Approximate values from a learned model for materials that may not exist.

Calculations on Ag2MgZr2F14 [C2/m, monoclinic] with ML-DFT (r2SCAN) (remark: without LO-TO splitting) yield a highest zone-center phonon frequency of 626 cm-1.

Calculations on the cubic MgAl2O4(100)/tetragonal YPO4(100) heterojunction, coincidence cell 2 with ML-r2SCAN+rVV10 with HSE06 band edges yield a valence offset (film less substrate) of 0.10 eV.

With ML-r2SCAN+rVV10 with HSE06 band edges, we obtain for the As_i defect in Sr3Ga2As4 [I2_12_12_1, orthorhombic] (at the chemical potential limit most favorable to the defect) (remark: further charges may be stable) a formation energy with Fermi level in mid gap of 1.08 eV.

Calculations on BaSnBr2Cl2 [P2_1, monoclinic] with ML-r2SCAN+rVV10 yield a hole mass of 1.22 m_e.

With ML-r2SCAN with hybrid band edges, we obtain for the 4H-SiC/a-P0.8Ta0.2O2.5 interface (remark: a learned potential made the glass; this method failed a lab check) an electron barrier of 3.30 eV.

Calculations on Cu4Ge2BiTe6S2 [P2/c, monoclinic] with ML-r2SCAN+rVV10 yield a formation energy of -0.14 eV/atom.

With an ML model of a learned potential, we obtain for amorphous (La2O3)0.427(SiO2)0.387(Ta2O5)0.185 a density of 5.90 g/cm³.

Calculations on hexagonal MoTe2(0001) on cubic LaAlO3(110) with ML-r2SCAN+rVV10 (remark: this method failed a lab check) yield a work of separation of 0.39 J/m².

With ML-r2SCAN+rVV10, we obtain for Au(001)/Al-ended 211 MAX-structured Ta2AlC(0001) (remark: this method failed a lab check) a work of separation of 3.49 J/m².

With ML-RPBE, we obtain for La3Pd3Bi4(4 1 1) surface [I-43d, cubic] an adsorption energy of O by RPBE of -1.05 eV.

Calculations on the cubic C(110)/hexagonal MoS2(0001) heterojunction, coincidence cell 2 with ML-r2SCAN+rVV10 with HSE06 band edges yield a valence offset (film less substrate) of -1.20 eV.

Calculations on Cd4Se3S [R3m] with ML-HSE06 with spin-orbit coupling where it matters, over all directions yield a mean electron effective mass of 0.130 m_e.

With ML-DFT (r2SCAN), we obtain for NaHf5N7(1 3 0) surface [Cmcm, orthorhombic] an ionization energy of 3.88 eV.

Calculations on orthorhombic CrB(111) on a hexagonal InN(0001)A substrate with ML-r2SCAN+rVV10 with HSE06 band edges (remark: this method failed a lab check) yield an electron barrier of -0.62 eV.

With ML-r2SCAN+rVV10 with HSE06 band edges, we obtain for WSSe monolayer (S side down) supported on Ag(111) (remark: this method failed a lab check) an electron barrier of 0.33 eV.

Calculations on the (110) surface of Mn3ZnN [Pm-3m] with ML-DFT (r2SCAN) yield a work function of 3.76 eV.

Calculations on Ni3Ga2Al(1 0 2) surface [P4/mmm, tetragonal] with ML-DFT (r2SCAN) yield a work function of 4.70 eV.

Calculations on the AgNbO3/BiGaO3 heterojunction (substrate: GdScO3(001)) with an ML model of a dielectric-dependent hybrid with spin–orbit coupling (remark: this method failed a lab check) yield a hole barrier from the first layer into the second of -0.05 eV.

With ML-r2SCAN+U, we obtain for LiTl2CrF6 [Fm-3m, cubic] a mean electron effective mass of 1.53 m_e.

Calculations on Al(001) on YF3(001) (β-YF3 structure) with ML-r2SCAN+rVV10 with HSE06 band edges yield an electron barrier of 3.52 eV.

With ML-DFT (LDA), we obtain for Li6VO5Cl [F-43m] a predicted band gap of 3.64 eV.

Calculations on IrNiSi [P6_3/mmc, hexagonal] with ML-DFT (r2SCAN) yield a predicted band gap of 0.00 eV.

Calculations on the (211) surface of BaFeO3 [P4/mbm] with ML-DFT (r2SCAN) yield a work function of 4.76 eV.

With ML-r2SCAN+rVV10 with HSE06 band edges, we obtain for I41/a CaZnF4(101) on I-42d CuInSe2(101) a valence offset (film less substrate) of -4.47 eV.

Calculations on the Sr0.5Ba0.5HfO3/LaSc0.75Ga0.25O3 heterojunction (substrate: SrTiO3(001)) with an ML model of a dielectric-dependent hybrid with spin–orbit coupling (remark: this method failed a lab check) yield an electron barrier from the first layer into the second of 0.97 eV.

With ML-DFT (r2SCAN), we obtain for Mn3Co20Tc6 [Fm-3m] (remark: without LO-TO splitting) a highest zone-center phonon frequency of 318 cm-1.

With ML-DFT (r2SCAN), we obtain for Ca2BN [C2/m, monoclinic] a shear modulus of 24.9 GPa.

Calculations on migration of the Hg vacancy in HgO [Pbcm, orthorhombic] (ion charge: 2, path: the easiest) with ML-r2SCAN+rVV10 on a learned potential's paths yield a migration barrier of 0.60 eV.

Calculations on the (0001) surface of Rb2RaCu [P-3m1] with ML-DFT (r2SCAN) yield a work function of 2.20 eV.

Calculations on LiCu2AsSe4 [I-4, tetragonal] with ML-HSEsol yield a formation energy of -0.41 eV/atom.

With ML-r2SCAN with HSE06's shift, we obtain for amorphous Si69Al20B11 oxynitride with 30% N (remark: a learned potential made the glass; this method failed a lab check) a predicted Tauc gap of 5.59 eV.

Calculations on Cu2OsGa [P4/mmm, tetragonal] with ML-DFT (r2SCAN) yield a plasma frequency of 5.36 eV.